README: all listed values are machine-learned estimates of what the stated method would give and should not be cited as calculations or measurements. Some random noise has been added.

Within the ML-predicted r2SCAN+rVV10 approximation, the relaxed interfacial work of separation for In(101) on Ni2Si(210) (Co2Si structure) with N at a coverage of 1.25 ML between them (remark: this method has passed no lab check, and failed one on pairs that react) takes the value about 0.8 J/m2.
The predicted defect-pair binding energy (all species neutral, positive for attraction) for N on the Ge sublattice directly beside an extra Ag atom between lattice sites in Ge (Fd-3m), using ML-predicted HSE06, is about 1.18 eV.
Result for a single Cl interstitial in the interfacial region of Ru (hcp)/Si(111) (remark: an idealized interface), ML-predicted r2SCAN level, interfacial segregation energy (energy at the preferred interface site, taking the semiconductor interior as zero): about -3.91 eV.
Within ML-predicted HSE06, the defect binding energy (pair and separate parts all uncharged, positive means bound) for F at an interstitial site next to Cr at an interstitial site in SiGe, ordered as zinc blende (the real alloy is random) comes to 0.9 eV.
At the ML-predicted r2SCAN level, the minimum segregation energy (interface minus semiconductor interior, at the most favourable site) for S at a site normally held by Si at the plane of contact between Pt2Sn3 (relaxed from COD 1522860) and Si(111) (remark: an idealized interface) is -1.67 eV.
The predicted energy of segregation (dopant at the optimal interface site minus dopant in the semiconductor) for an interstitial Pd atom at the junction of Y3Ge5 and Si(111) (remark: an idealized interface), using ML-predicted r2SCAN, is -1.1 eV.
Note that the ML-predicted r2SCAN relaxed work of separation (impurity left on the energetically preferred surface) for Sb(0001) on B-ended ScB2(11-21) (aluminium diboride structure) with S at an areal density of 6.7 nm^-2 where the two meet (remark: not checked against measurements) is about 0.1 J/m².
